## RuGaSrO<sub>6</sub> in P4<sub>2</sub>nm, temperature: 300 K
ML-r2SCAN meta-GGA results
κ<sub>L</sub> (isotopically pure): 2.8 W/mK

## amorphous Te<sub>47</sub>S<sub>29</sub>Ge<sub>24</sub>
ML-r2SCAN with HSE06's shift results
remark: a learned potential made the glass; this method failed a lab check
estimated E<sub>g</sub> (Tauc): 0.8 eV